Calculated results with some random noise added

At the approximate HSE06 level, the Sc_Hf–V_O complex in polar orthorhombic hafnium oxide in Pca21 shows a binding energy (EF at the CBM, > 0 is attractive) of -0.22 eV.
At the approximate HSE06 level, Si on Al's site next to Zn on Al's site in α-Al2O3 in R-3c shows a binding energy ((Si_Al-Zn_Al)⁺ from Si_Al⁺ + Zn_Al⁰, > 0 is attractive) of -0.18 eV.
According to approximate HSE06, C on As's site next to Ga on As's site in zinc-blende GaAs in F-43m has a binding energy ((C_As-Ga_As)³⁻ from C_As⁻ + Ga_As²⁻, > 0 is attractive) of -0.4 eV.
According to approximate HSE06, the Cl_S–Nb_Mo complex in 2H-molybdenum disulfide in P63/mmc has a binding energy (EF at the VBM, > 0 is attractive) of 0.67 eV.
At the approximate HSE06 level, the C_O–Y_Zr complex in monoclinic zirconia in P21/c (remark: C_O–Y_Zr(+5) may not be converged; C_O(+6) may not be converged) shows a binding energy ((C_O-Y_Zr)⁵⁺ from C_O⁶⁺ + Y_Zr⁻, > 0 is attractive) of 1.27 eV.
According to approximate HSE06, the O_N–O_N complex in sinoite (disilicon dinitride oxide) (remark: the host may rearrange around O_N–O_N(0)) has a binding energy (EF at midgap, > 0 is attractive) of -0.51 eV.
At the approximate HSE06 level, the F_O–H_i complex in monoclinic gallium oxide shows a binding energy ((F_O-H_i)²⁺ from F_O⁺ + H_i⁺, > 0 is attractive) of -0.05 eV.
According to approximate HSE06, Al on Si's site next to Mg on Si's site in 4H-SiC in P63mc has a binding energy (EF at midgap, > 0 is attractive) of -0.9 eV.
At the approximate HSE06 level, the N_O–V_Y complex in cubic yttrium oxide (remark: N_O–v_Y(-4) may not be converged) shows a binding energy (EF at the CBM, > 0 is attractive) of -1.32 eV.
At the approximate HSE06 level, the Al_La–Si_La complex in hexagonal lanthanum oxide shows a binding energy ((Al_La-Si_La)⁺ from Al_La⁰ + Si_La⁺, > 0 is attractive) of 0.33 eV.
According to approximate HSE06, the C_B–H_i complex in c-boron nitride has a (0/2-) level relative to the valence band maximum of 5.29 eV.
According to approximate HSE06, the Al_In–C_O complex in cubic indium oxide has a binding energy ((Al_In-C_O)²⁺ from Al_In⁰ + C_O²⁺, > 0 is attractive) of 0.68 eV.
According to approximate HSE06, Be on In's site next to a vacancy of P in zinc-blende InP in F-43m has a binding energy ((Be_In-V_P)⁰ from Be_In⁻ + V_P⁺, > 0 is attractive) of 1 eV.
At the approximate HSE06 level, Mn_i in Si (silicon) shows a (2+/+) level relative to the valence band maximum of 0.47 eV.
At the approximate HSE06 level, migration of the manganese interstitial in ordered crystalline IGZO in P2/m (q=+2, unpaired electrons: 5) (remark: In r2SCAN a form with the displaced host atom further from the guest, or the host further rearranged, lies up to 0.4 eV below the lowest compact form) shows an Em along [0 1 0] of 0.5 eV.
According to approximate HSE06, the C_O–Ta_Hf complex in ordered Hf0.5Zr0.5O2 in Pc (an ordered alloy) (remark: some electrons of C_O–Ta_Hf(-5) may be the host's own; some electrons of Ta_Hf(-4) may be the host's own) has a binding energy (EF at the CBM, > 0 is attractive) of -0.03 eV.
At the approximate HSE06 level, the N_S–V_S complex in tungstenite (tungsten disulfide) in P63/mmc shows a binding energy ((N_S-V_S)⁺ from N_S⁰ + V_S⁰ + h⁺, > 0 is attractive) of 0.88 eV.
According to approximate HSE06, Li on Ga's site next to P on N's site in wurtzite GaN in P63mc (remark: Li_Ga–P_N can rearrange into a lower defect) has a binding energy (neutral defects, > 0 is attractive) of 1.79 eV.
According to approximate HSE06, the C_N–C_N complex in AlN (aluminum nitride) has a (2+/0) level relative to the valence band maximum of 1.22 eV.
At the approximate HSE06 level, S on Ge's site next to interstitial H in diamond-cubic Ge in Fd-3m shows a binding energy ((S_Ge-H_i)⁺ from S_Ge⁰ + H_i⁺, > 0 is attractive) of 2.05 eV.
According to approximate HSE06, the Ga_Mg–Li_Mg complex in MgO (magnesium oxide) has a binding energy ((Ga_Mg-Li_Mg)²⁻ from Ga_Mg⁻ + Li_Mg⁻, > 0 is attractive) of -0.75 eV.
At the approximate HSE06 level, the Sb_Ge–V_Ge complex in rutile germanium dioxide in P42/mnm (remark: v_Ge(-4) may not be converged; v_Ge can rearrange into a lower defect) shows a binding energy ((Sb_Ge-V_Ge)³⁻ from Sb_Ge⁺ + V_Ge⁴⁻, > 0 is attractive) of 1.59 eV.
According to approximate HSE06, the Ga_Ti–Mg_Ti complex in rutile titanium dioxide (remark: sensitive to the host's soft mode; Ga_Ti–Mg_Ti(0) may not be converged) has a binding energy (neutral defects, > 0 is attractive) of 0.31 eV.
At the approximate HSE06 level, the Be_Ga–Be_Ga complex in GaSb (gallium antimonide) shows a binding energy (neutral defects, > 0 is attractive) of 0.17 eV.